Approximate values from a learned model for possibly hypothetical materials

non-crystalline Si-Ge-Hf-O (cation ratio Si:Ge:Hf = 57:33:10); ML-r²SCAN (remark: a learned potential made the glass); static dielectric constant: 5.14